Learned estimates of DFT results for real and hypothetical materials (not calculations):

Within ML-r²SCAN, cubic Ba2O6PtSi in Fm-3m, #225 is found to have a shear modulus of 102 GPa.
Ga-site Mg in trigonal Ga3InN4 in P3m1, #156 was studied in ML-HSE (remark: further charges may be stable), where its transition level above valence band (0/-1) equals 0.08 eV.
rhombohedral CaV2 in R-3m, #166 was studied in ML-r2SCAN, from the Fermi surface, where its mean plasma frequency equals 2.79 eV.
non-crystalline Al–Hf–Ta–O (19.8 at.% Al, 8.1 at.% Hf, 7.4 at.% Ta and 64.6 at.% O) was studied in ML-r²SCAN (remark: a learned potential made the glass), where its static dielectric constant equals 13.1.
Within an ML model of a dielectric-dependent hybrid+SOC, SrZrO3/Ba0.5Pb0.5TiO3 on PbSnO3(001) (remark: this method failed a lab check) is found to have an electron barrier from the first layer into the second of -2.04 eV.
Within ML-r2SCAN+rVV10, non-crystalline In–Sn–O (30.3 at.% In, 8.1 at.% Sn and 61.6 at.% O) (remark: a learned potential made the glass) is found to have a formation energy of -1.77 eV/atom.
ScGa2/In2AsP(001) was studied in ML-r²SCAN, where its interface energy equals 0.11 J/m².
the orthorhombic Cs2S3(110)/orthorhombic RuGa2(001) interface, coincidence cell 2 was studied in ML-r2SCAN+rVV10 with HSE06 band edges, where its valence offset (film less substrate) equals -1.31 eV.